Surrogate-model predictions

{"compound": "zinc-blende InP", "system": "La at an In site paired with N on the P site", "method": "ML-HSE06", "binding energy evaluated at the conduction band's bottom [eV]": 0.47}